Estimates for ideal, clean interfaces

cubic ZrN (100)/cubic ZnS (110) by ML-estimated r2SCAN+rVV10 (remark: this method failed a lab check: work of separation) => W_sep 1.02 J m-2
CsCl-type YbIn (111)/tetragonal SnO (001) by ML-estimated r2SCAN+rVV10 (remark: this method failed a lab check: work of separation) => W_sep 0.75 J m-2
P63/mmc ZrNi3(0001) on Pnnm OsP2(010) by ML-estimated r2SCAN+rVV10 (remark: this method failed a lab check: work of separation) => W_sep 3.43 J m-2
hexagonal AuSn (10-11)/tetragonal NbTe4 (100) by ML-estimated r2SCAN+rVV10 => W_sep 0.77 J m-2
orthorhombic SrNbO3 (010)/trigonal CdAs2O6 (10-10) by ML-estimated r2SCAN+rVV10 (remark: this method failed a lab check: work of separation) => W_sep 4.26 J m-2
trigonal MgI2 (0001)/tetragonal Ba2OTe (001) by ML-estimated r2SCAN+rVV10 => W_sep 0.22 J m-2
P63/mmc Cd(10-10) on Pnma GdGaO3(110) by ML-estimated r2SCAN+rVV10 (remark: this method failed a lab check: work of separation) => W_sep 0.67 J m-2
P63/mmc NbSe2(0001) on Fddd TiSi2(001) by ML-estimated r2SCAN+rVV10 => W_sep 1.23 J m-2
Pm-3m MgAu(100) on Fd-3m YPt2(111) by ML-estimated r2SCAN+rVV10 => W_sep 2.96 J m-2
C49 ZrSi2 (021)/orthorhombic Ba2ZnBi2 (011) by ML-estimated r2SCAN+rVV10 (remark: this method failed a lab check: work of separation) => W_sep 1.28 J m-2
tetragonal BaS3 (001)/β-CdUO4 (010) by ML-estimated r2SCAN+rVV10 => W_sep 0.59 J m-2
P4132 Nb3Al2C(110) on Pm-3m Ca3SnO(110) by ML-estimated r2SCAN+rVV10 (remark: this method failed a lab check: work of separation) => W_sep 1.8 J m-2
P63/mcm Ta5N6(0001) on Pm-3m SrMg(111) by ML-estimated r2SCAN+rVV10 => W_sep 2.18 J m-2
rhombohedral MoB2 (10-11)/monoclinic MgV2O6 (10-1) by ML-estimated r2SCAN+rVV10 (remark: this method failed a lab check: work of separation) => W_sep 2.01 J m-2
trigonal Ni2In3 (0001)/orthorhombic YCuS2 (001) by ML-estimated r2SCAN+rVV10 (remark: this method failed a lab check: work of separation) => W_sep 0.8 J m-2
tetragonal WB (112)/rhombohedral RbLaS2 (10-14) by ML-estimated r2SCAN+rVV10 (remark: this method failed a lab check: work of separation) => W_sep 1.23 J m-2
tetragonal FePd (101)/orthorhombic PtO2 (100) by ML-estimated r2SCAN+rVV10 (remark: this method failed a lab check: work of separation) => W_sep 3.82 J m-2
fcc Pb (100)/tetragonal Ta2Ni (110) by ML-estimated r2SCAN+rVV10 => W_sep 2.63 J m-2
Fd-3m LaRh2(111) on I4/mmm Pt2Si(101) by ML-estimated r2SCAN+rVV10 => W_sep 2.87 J m-2
cubic CdTe (100)/chalcopyrite AgAlTe2 (101) by ML-estimated r2SCAN+rVV10 => W_sep 0.46 J m-2
Pu2C3-type Y2C3 (100)/cubic Ni3Ge (100) by ML-estimated r2SCAN+rVV10 => W_sep 3.66 J m-2
cubic Fe (111)/cubic Mo3Si (111) by ML-estimated r2SCAN+rVV10 => W_sep 5.35 J m-2
La (001) coating on rutile-type RuO2 (110) by ML-estimated r2SCAN+rVV10 (remark: this method has passed no lab check, and failed one on pairs that react) => W_sep 4.85 J m-2
cubic C (100)/orthorhombic MoO3 (100) by ML-estimated r2SCAN+rVV10 => W_sep 2.12 J m-2
InSe (0001) (P6_3/mmc)/cubic Li3Sb (111) by ML-estimated r2SCAN+rVV10 => W_sep 0.43 J m-2
Bi (0001) coating on Ti-terminated 211 MAX-type Ti2SC (0001) by ML-estimated r2SCAN+rVV10 (remark: this method has passed no lab check, and failed one on pairs that react) => W_sep 1.87 J m-2
orthorhombic AlTaO4 (010)/rhombohedral FeBO3 (10-11) by ML-estimated r2SCAN+rVV10 => W_sep 1.63 J m-2
AlB2-type YbSi2 (10-11)/monoclinic TaTe2 (20-1) by ML-estimated r2SCAN+rVV10 => W_sep 0.7 J m-2
orthorhombic Nb2B3 (010)/hexagonal AuSn (10-11) by ML-estimated r2SCAN+rVV10 => W_sep 3.03 J m-2
Td-WTe2 (001)/hexagonal CdSe (10-10) by ML-estimated r2SCAN+rVV10 (remark: this method failed a lab check: work of separation) => W_sep 0.25 J m-2
orthorhombic ZrPtGe (100)/hexagonal LaCu2 (10-11) by ML-estimated r2SCAN+rVV10 => W_sep 2.52 J m-2
tetragonal MnIr (110)/cubic Tl2PtCl6 (111) by ML-estimated r2SCAN+rVV10 (remark: this method failed a lab check: work of separation) => W_sep 1.41 J m-2